Task: estimate the ML-r2SCAN result for a WLu gate electrode on a-ZrO2 (remark: a learned potential made the glass; this method failed a lab check).
Answer: effective work function 3.58 eV